Ta3TeI3Br4 (P3m1) / ML-r²SCAN+rVV10 / estimated electronic band gap: 0.91 eV
alpha-Ta, isolated Si solute atom / ML-r²SCAN / E_sol relative to the pure solute element: -0.68 eV
Ti8FeNi3 (P4/mmm), (113) surface / ML-RPBE / ΔE_ads(OH) at the RPBE level: -2.07 eV
NiF2 (P42/mnm), (100)-oriented surface / ML-r²SCAN / valence band maximum below the vacuum level: 7.65 eV